Machine-learning estimates for real and hypothetical materials (not simulated directly):

| formula | space group | functional | electron mass m* in the basal (ab) plane [mₑ] |
|---|---|---|---|
| Mo₂O₃₆Sc₁₈Te | P3̄ | ML-DFT (r2SCAN) | 13.2 |
| Bi₃Ca₃CrF₄S₇ | P6̄m2 | ML-r2SCAN+rVV10 | 0.62 |
| rubidium hexafluorotitanate(IV) (Rb₂TiF₆) | P6₃/m | ML-DFT (r2SCAN) | 36 |
| Na5Y4Sn4O16Cl | I-4 | ML-DFT (r2SCAN) | 0.44 |
| Gd₉O₁₄Tl | R3m | ML-DFT (r2SCAN) | 1.69 |
| BrFFr₂ | P4/nmm | ML-r2SCAN+rVV10 | 0.38 |
| BaTiIrO6 | P312 | ML-DFT (r2SCAN) | 5.0 |
| Se₂SiTe₂ | P3₁ | ML-r2SCAN+rVV10 | 0.83 |